Output of a DFT surrogate (not calculations)

ML-r2SCAN with HSE06 band edges run on Ba4ZrSb4 (space group P-1), Ba vacancy (remark: further charges may be stable) finished: transition level above valence band (0/-1) = 0.20 eV